Machine-learning estimates, not calculations

compound  system  theory  rate-limiting migration barrier [eV]
ZrO2  mobile interstitial He with charge 0, tetragonal  ML-estimated r2SCAN  1.23